Machine-learning estimates, not calculations

At the ML-predicted r²SCAN level, the W–vacancy pair moving on the C sublattice in 3C-silicon carbide (q = +2) shows a migration barrier of 5.58 eV.